RbCo(SO4)2 (P-1, #2); ML-r2SCAN+U; estimated band gap: 1.3 eV
Sr2CoTaO6 (P-1, #2); ML-HSE; electronic permittivity: 4.9
HfSi2O6 (P42/mnm), neutral O vacancy, O-rich; ML-r²SCAN; formation energy: 6.5 eV
BaCa5Zr2Sb4O20 (P2/c, #13), barium on the calcium site; ML-HSE (remark: further charges may be stable); transition level above valence band (0/-1): 4.9 eV
Pr2Ni2Cd (P4/mbm); ML-r²SCAN; plasma frequency: 3.4 eV
amorphous Co60Fe22P18; ML-r²SCAN (remark: a learned potential made the glass); density: 7.9 g/cm³
Pm-3m NdZn(110) on Fm-3m LiH(100); ML-r2SCAN+rVV10 with HSE06 band edges (remark: this method failed a lab check; 4f levels left out); electron barrier: 1.0 eV
Nb2Ni2In (P4_2/mnm, #136), (110) slab; ML-r²SCAN; adsorption energy of O by r2SCAN: -2.2 eV
Li4SrP2 (R-3m, #166), substitutional samarium on the strontium site; ML-HSE (remark: further charges may be stable; 4f levels left out); transition level above valence band (+1/0): 1.6 eV
iridium (001)/boron arsenide (110) interface; ML-r2SCAN+rVV10 with HSE06 band edges; electron barrier: 1.6 eV
cubic zinc selenide (110) on a trigonal hafnium disulfide (0001) substrate; ML-r2SCAN+rVV10 (remark: this method failed a lab check); work of separation: 0.2 J/m²
AgAsS2 (P2/c, #13); ML-r²SCAN; formation energy: -0.1 eV/atom
K7Cu7O12(O2)2 (P-1, #2), (101) slab; ML-r2SCAN+U; ionization potential: 4.6 eV
clinopyroxene LiCrGe2O6 (P2_1/c, #14); ML-HSE; electronic permittivity: 3.5
BaLaBi2S6 (P2_1/c, #14), La–S exchange defect, charge: 0; ML-r²SCAN; energy to exchange two nearby atoms: 3.9 eV
Ni4Zn3Al (P4/mmm, #123); ML-r²SCAN; plasma energy in r2SCAN: 5.8 eV